ML estimates for possibly hypothetical materials (not simulated directly):

[ML-HSE06] a-Si-Al-Sr-O-N (cation ratio Si:Al:Sr = 63:25:12, N/(N+O) = 0.37) (remark: a learned potential made the glass): estimated gap with tail states = 4.41 eV
[ML-HSE06] amorphous Al45Si26Mg20Ti9 oxide (remark: a learned potential made the glass): estimated gap with tail states = 4.64 eV